# Properties predicted by machine learning for real and hypothetical materials (not calculations)

| Crystal | Functional | E$_{c}$ − E$_{F}$ at the interface [eV] |
|---|---|---|
| C(110) (diamond structure) covered by TiAl(101) | ML-r2SCAN+rVV10 with HSE06 band edges | 4.19 |
| Zr-ended CaZrO$_{3}$(010) (orthorhombic perovskite type) covered by Pb(001) | ML-r2SCAN+rVV10 with HSE06 band edges | 2.17 |
| LaInO$_{3}$(001) (orthorhombic perovskite type) covered by Ru(0001) | ML-r2SCAN+rVV10 with HSE06 band edges | 1.49 |
| In(101) on CaSnO3(001) (orthorhombic perovskite structure) | ML-r2SCAN+rVV10 with HSE06 band edges | 0.63 |
| ThO$_{2}$(110) (fluorite type) covered by Nb(110) | ML-r2SCAN+rVV10 with HSE06 band edges | 1.92 |
| LaScO$_{3}$(100) (orthorhombic perovskite type) covered by Rh(111) | ML-r2SCAN+rVV10 with HSE06 band edges | 2.76 |
| MgF$_{2}$(110) (rutile type) covered by Zn(0001) | ML-r2SCAN+rVV10 with HSE06 band edges | 2.41 |
| Ti(0001) on CaZrO3(001) (orthorhombic perovskite structure) | ML-r2SCAN+rVV10 with HSE06 band edges | 0.79 |
| Li$_{2}$SiO$_{3}$(100) (lithium metasilicate type) covered by Rh(001) | ML-r2SCAN+rVV10 with HSE06 band edges | 3.35 |
| SiO$_{2}$(100) (rutile structure) covered by Cu(111) | ML-r2SCAN+rVV10 with HSE06 band edges | 2.47 |
| WO$_{3}$(001) (monoclinic tungsten trioxide type) covered by V(110) | ML-r2SCAN+rVV10 with HSE06 band edges | -0.01 |
| Mg$_{2}$SiO$_{4}$(100) (olivine type) covered by Au(001) | ML-r2SCAN+rVV10 with HSE06 band edges | 4.21 |
| YPO$_{4}$(100) (zircon type) covered by Bi(0001) | ML-r2SCAN+rVV10 with HSE06 band edges | 3.52 |
| AlF$_{3}$(01$\bar{1}$2) (rhombohedral trifluoride type) covered by Mg(0001) | ML-r2SCAN+rVV10 with HSE06 band edges | 1.95 |
| Ag(111) on YTaO4(−111) (M′-fergusonite structure) | ML-r2SCAN+rVV10 with HSE06 band edges | 1.72 |
| Zr(0001) on Sr-ended SrHfO3(010) (orthorhombic perovskite structure) | ML-r2SCAN+rVV10 with HSE06 band edges | 1.25 |
| ZrO$_{2}$(100) (polar orthorhombic hafnia structure) covered by Al(111) | ML-r2SCAN+rVV10 with HSE06 band edges | 1.12 |
| Li$_{2}$O(111) (antifluorite type) covered by Ni(111) | ML-r2SCAN+rVV10 with HSE06 band edges | 5.03 |
| YF$_{3}$(001) (β-YF3 type) covered by Cu$_{3}$Au(111) | ML-r2SCAN+rVV10 with HSE06 band edges | 4.62 |
| Ca-ended CaZrO$_{3}$(010) (orthorhombic perovskite type) covered by Au(001) | ML-r2SCAN+rVV10 with HSE06 band edges | 2.83 |
| Al3Sc(111) on LaInO3(100) (orthorhombic perovskite structure) | ML-r2SCAN+rVV10 with HSE06 band edges | 0.90 |
| Pd(111) on NaTaO3(001) (orthorhombic perovskite structure) | ML-r2SCAN+rVV10 with HSE06 band edges | 0.81 |
| Na$_{2}$O(111) (antifluorite type) covered by Pt(001) | ML-r2SCAN+rVV10 with HSE06 band edges | 2.57 |
| Au(111) on MgSiN2(100) (β-NaFeO2 structure) | ML-r2SCAN+rVV10 with HSE06 band edges | 3.67 |
| Li$_{2}$O(111) (antifluorite type) covered by Au(001) | ML-r2SCAN+rVV10 with HSE06 band edges | 5.16 |
| YOF(0001) (rhombohedral oxyfluoride type) covered by Y(0001) | ML-r2SCAN+rVV10 with HSE06 band edges | 1.42 |
| Li$_{2}$CO$_{3}$(001) (zabuyelite type) covered by Ag(001) | ML-r2SCAN+rVV10 with HSE06 band edges | 3.55 |
| KBr(110) (rock salt type) covered by Ba(110) | ML-r2SCAN+rVV10 with HSE06 band edges | 0.56 |
| KCl(110) (rock salt type) covered by Ce(001) | ML-r2SCAN+rVV10 with HSE06 band edges | 1.22 |
| Ru(0001) on MgF2(110) (rutile structure) | ML-r2SCAN+rVV10 with HSE06 band edges | 3.10 |
| TiO2-ended SrTiO$_{3}$(001) (cubic perovskite type) covered by Au(001) | ML-r2SCAN+rVV10 with HSE06 band edges | 0.68 |
| Na$_{2}$O(111) (antifluorite type) covered by CuZn(110) | ML-r2SCAN+rVV10 with HSE06 band edges | 2.65 |